Fr2Na3Si3H11 in Pnma / ML-r2SCAN meta-GGA / static k value 8
Ta2MnVCrO10 in P-1 / ML-r2SCAN+U and HSE06 / static k value 29
NaP2O8 in C2 / ML-r2SCAN and HSE06 / static k value 5.1
Ba2Hf2Si3O12 in P212121 / ML-r2SCAN meta-GGA / static k value 12
BiInO3 in Pnma / ML-r2SCANh / static k value 50
CsBaTiTaO6 in R3m / ML-r2SCAN meta-GGA / static k value 45
BiFeO3 in C2/c / ML-r2SCAN meta-GGA / static k value 52
La2Ti4O11 in P31c / ML-r2SCANh / static k value 55
Si9O2N6 in P21 / ML-r2SCAN meta-GGA / static k value 9
Mg4Ta6As12S in I-43m / ML-r2SCAN meta-GGA / static k value 17
TeZrBe2Bi2 in I-42d / ML-r2SCAN meta-GGA / static k value 21
Ba2CaB6O12 in R-3 / ML-HSE06 hybrid DFT / static k value 7
Na2BeGeS4 in P2/m / ML-r2SCAN+rVV10 / static k value 13
MgZr4Nb3Si2O20 in Cm / ML-r2SCANh / static k value 22
BiSb3(PO4)6 in R3m / ML-r2SCAN meta-GGA / static k value 8
GaGeO3 in P-31m / ML-r2SCANh / static k value 9